Within ML-r2SCAN, La6Nb2Ni3SnO19 (Cc) (remark: without LO-TO splitting) is found to have a highest zone-center phonon frequency of 765 cm⁻¹.
Within ML-r2SCAN, ordered Al0.5In0.5VO4 (I-4m2) (remark: without LO-TO splitting) is found to have a highest zone-center phonon frequency of 962 cm⁻¹.
Within ML-r²SCAN+U, Ca3W2O7 (Cc) (remark: without LO-TO splitting) is found to have a highest zone-center phonon frequency of 763 cm⁻¹.
Within ML-r2SCAN, Sc3Pt4Ga4 (Immm) (remark: without LO-TO splitting) is found to have a highest zone-center phonon frequency of 263 cm⁻¹.
Within ML-r²SCAN+rVV10, TiRhSe5O5 (Pmn2_1) (remark: without LO-TO splitting) is found to have a highest zone-center phonon frequency of 754 cm⁻¹.
Zr6AgSe2 (P-62m) was studied in ML-r2SCAN (remark: without LO-TO splitting), where its highest zone-center phonon frequency equals 238 cm⁻¹.
Within ML-r²SCANh, SnGeO3 (R-3) (remark: without LO-TO splitting) is found to have a highest zone-center phonon frequency of 740 cm⁻¹.
Within ML-r²SCAN+rVV10, CdSnSb2 (I-42d) (remark: without LO-TO splitting) is found to have a highest zone-center phonon frequency of 184 cm⁻¹.
Within ML-r2SCAN, Fe6BC (Pmc2_1) (remark: without LO-TO splitting) is found to have a highest zone-center phonon frequency of 746 cm⁻¹.
Ag3Pb2Ge3P6 (I-43m) was studied in ML-r2SCAN (remark: without LO-TO splitting), where its highest zone-center phonon frequency equals 373 cm⁻¹.
Within ML-r²SCAN+rVV10, Ba3ZnCa2S6 (C2/m) (remark: without LO-TO splitting) is found to have a highest zone-center phonon frequency of 289 cm⁻¹.
Within ML-r²SCAN+rVV10, CsKThBr6 (P-31c) (remark: without LO-TO splitting) is found to have a highest zone-center phonon frequency of 200 cm⁻¹.